Machine-learning estimates, not calculations

| formula | space group | case | method | remark | result |
|---|---|---|---|---|---|
| monoclinic ZrO2 | - | Ga on Zr's site next to Si on O's site | surrogate HSE06 | shallow levels aren't counted | CBM-referenced depth of ε(+1/-1) 1.84 eV |
| θ-Al2O3 | C2/m | complex of Ti occupying one Al site and one Co atom in an interstitial position at nearest-neighbour separation | surrogate HSE06 | shallow levels aren't counted | charge transition level (+2/+1) below the conduction band minimum 3.72 eV |
| bixbyite In2O3 | - | Cu substituting for In with the Co interstitial as its nearest neighbour | surrogate HSE06 | shallow levels aren't counted | energy of the +2/+1 transition below the conduction band bottom 2.11 eV |
| beta-Ga2O3 | C2/m | one Zr atom in place of a host Ga atom as a nearest neighbour of one Cr atom in an interstitial position | surrogate HSE06 | shallow levels aren't counted | ε(+3/+2) measured down from the conduction band edge 1.8 eV |
| monoclinic HfO2 | - | one N atom in an interstitial position and Ba occupying one Hf site on neighbouring sites | surrogate HSE06 | shallow levels aren't counted | charge transition level (+3/+1) below the conduction band minimum 4.84 eV |
| zinc-blende GaAs | F-43m | B_Ga-Be_i pair | ML-HSE06 | shallow levels aren't counted | +2/0 level below the conduction band minimum 0.57 eV |
| zinc-blende AlAs | - | nearest-neighbour configuration of the As monovacancy and As occupying one Al site | ML-estimated HSE06 | shallow levels aren't counted | ε(+3/+2) measured down from the conduction band edge 2.02 eV |
| argutite (GeO2) | - | extra Mn atom between lattice sites adjacent to the C_i defect | estimated HSE06 | shallow levels aren't counted | depth of the +6/+4 level below the CBM 2.96 eV |
| wurtzite ZnO | - | Mn_Zn-Zn_O pair | estimated HSE06 | shallow levels aren't counted | +1/0 thermodynamic level below the CBM 0.36 eV |
| cuprite Cu2O | - | substitutional Hf on the Cu sublattice paired with a C_i interstitial | surrogate HSE06 | shallow levels aren't counted | E_C − ε(0/-1) 0.7 eV |
| wurtzite AlN | P63mc | Na_Al-Fe_i pair | ML-HSE06 | shallow levels aren't counted | depth of the +1/0 level below the CBM 4.32 eV |
| rutile TiO2 | - | F on the O sublattice and Zn occupying one Ti site on neighbouring sites | surrogate HSE06 | shallow levels aren't counted | CBM-referenced depth of ε(+1/-1) 2.78 eV |
| diamond cubic Si | Fd-3m | Si_i defect as a nearest neighbour of the C-on-Si substitution | estimated HSE06 | shallow levels aren't counted | energy of the +2/0 transition below the conduction band bottom 0.8 eV |
| hexagonal La2O3 | P-3m1 | Ti in place of one La atom paired with a Li_i interstitial | ML-estimated HSE06 | shallow levels aren't counted | distance of the +1/0 level below the conduction band 1.02 eV |
| HfZrO4 | Pc | Se atom occupying an O site beside Sc on the Hf site, an ordered alloy | estimated HSE06 | shallow levels aren't counted | CBM-referenced depth of ε(+3/+1) 4.13 eV |
| wurtzite GaN | - | Ca_Ga-Nb_Ga complex | surrogate HSE06 | shallow levels aren't counted | charge transition level (+1/0) below the conduction band minimum 0.59 eV |